These calculated values have been blurred a little, so none is exact

When a nearest-neighbor pair of N in place of one O atom and substitutional Ca on the Zr sublattice in monoclinic ZrO2 is calculated with approximate HSE06 (remark: Ca_Zr–N_O(-1) has rearranged away from the named sites; the host may rearrange around Ca_Zr–N_O(-1)), the -1/-3 charge-state transition energy above the VBM is 2.42 eV.
We ran approximate HSE06 on Sn at a Hf site next to a V_Hf vacancy in monoclinic HfO2 (remark: the host may rearrange around Sn_Hf–v_Hf(-1); Sn_Hf–v_Hf can rearrange into a lower defect; the host may rearrange around v_Hf(-1)) and found that its stabilization energy of the pair in Sn_Hf(0) + v_Hf(-1) → Sn_Hf–v_Hf(-1) is 0.38 eV.
When Si replacing a Sc atom beside a Si atom occupying a Sc site in bixbyite Sc2O3 is calculated with approximate HSE06, the energy of the +3/+2 transition above the valence band top is 0.64 eV.
When aluminum at a zinc site next to a vacant zinc site in zinc-blende ZnSe is calculated with approximate HSE06, the binding energy (positive if they attract) (Fermi level at the conduction band's bottom) is 0.66 eV.